Learned estimates of DFT results for known or invented materials (not calculations).

Fm-3m BaS(100) on P42/mnm SiO2(100) was studied in ML-r²SCAN+rVV10 with HSE06 band edges, where its band offset VBM(BaS) − VBM(SiO2) equals 4.2 eV.

Within ML-r²SCAN+rVV10, K2Y2Np2Cr2S11 in Cmce is found to have an electron effective mass of 5 mₑ.

Within ML-DFT (r2SCAN), cubic CoIrPt3Te9 in Pm-3m, no. 221 is found to have an average linear thermal expansion coefficient at 300 K of 10 ×10⁻⁶ K⁻¹.

Within ML-DFT (r2SCAN), monoclinic CO2Sc3(10-1) surface in C2/c, no. 15 is found to have a WF of 1.9 eV.

Within ML-r²SCAN+rVV10, amorphous Se65As20Ga15 (remark: a learned potential made the glass) is found to have a formation energy of -0.2 eV per atom.

Within ML-r²SCAN+D4, triclinic Cl2F7Rb(100) surface in P-1, no. 2 is found to have a surface energy γ of 0.1 J/m².

Within ML-r²SCAN+rVV10, monoclinic ORu2S3 in P2_1, no. 4 is found to have a lattice contribution to the thermal conductivity at 300 K (directional average, single isotope per element, r2SCAN + BTE) of 27 W/m·K.

tetragonal AcNO2Th in P4_2/m, no. 84 was studied in ML-DFT (r2SCAN), where its hole effective mass mh* equals 1.6 mₑ.